{"compound": "AgTeP2S6", "space_group": "No. 163", "system": "(0001) face, from the bulk band edges", "method": "ML-r²SCAN+rVV10", "conduction band minimum below the vacuum level [eV]": 4.96}
{"compound": "Dy2ZrO5", "space_group": "No. 62", "system": "(001) face, from the bulk band edges", "method": "ML-r²SCAN", "remark": "4f levels left out", "conduction band minimum below the vacuum level [eV]": 2.30}
{"compound": "LiAlCOBr4", "space_group": "No. 2", "system": "(010) face, from the bulk band edges", "method": "ML-HSE06", "conduction band minimum below the vacuum level [eV]": 2.49}
{"compound": "Ra2UO5", "space_group": "P-3m1", "system": "(0001) surface, from the bulk band edges", "method": "ML-HSE06", "conduction band minimum below the vacuum level [eV]": 1.05}
{"compound": "LuVO3", "space_group": "C2", "system": "(21-1) surface, from the bulk band edges", "method": "ML-HSE06", "conduction band minimum below the vacuum level [eV]": 2.60}
{"compound": "Cu2HgAsN3Se", "space_group": "No. 14", "system": "(001) face, from the bulk band edges", "method": "ML-HSE06", "conduction band minimum below the vacuum level [eV]": 4.20}
{"compound": "KSrPO4", "space_group": "Pnma", "system": "(101) surface, from the bulk band edges", "method": "ML-HSE06", "conduction band minimum below the vacuum level [eV]": -0.53}
{"compound": "RbBiSnS4", "space_group": "P21/c", "system": "(001) surface, from the bulk band edges", "method": "ML-HSE06", "conduction band minimum below the vacuum level [eV]": 2.04}
{"compound": "silver indium oxide", "space_group": "No. 166", "system": "(01-15) face, from the bulk band edges", "method": "ML-HSE06", "conduction band minimum below the vacuum level [eV]": 4.32}
{"compound": "MgTi2S5", "space_group": "No. 215", "system": "(100) face, from the bulk band edges", "method": "ML-r²SCAN", "conduction band minimum below the vacuum level [eV]": 5.46}
{"compound": "Sr2IrO6", "space_group": "P-1", "system": "(10-1) surface, from the bulk band edges", "method": "ML-r²SCAN", "conduction band minimum below the vacuum level [eV]": 5.16}
{"compound": "ordered Ba0.5Ca0.5SnO3", "space_group": "No. 31", "system": "(010) face, from the bulk band edges", "method": "ML-r²SCAN", "conduction band minimum below the vacuum level [eV]": 3.82}